{"formula": "MoP(10-10)/Ga7Te10(01-12) junction", "xc": "ML-r2SCAN+rVV10", "interfacial dipole energy [eV]": 0.54}
{"formula": "HgMnSe4C4As4", "sg": "I-4", "xc": "ML-r2SCAN shifted to the HSE06 gap", "threshold energy for direct absorption of 1 per micrometer [eV]": 2.32}
{"formula": "Ba2V13Sb12Rh9", "sg": "P63mc", "xc": "ML-r2SCAN", "550 nm reflectance [%]": 51.5}
{"formula": "LaMg3In2Ag5", "sg": "Cm", "xc": "ML-r2SCAN", "450 nm reflectance [%]": 63.3}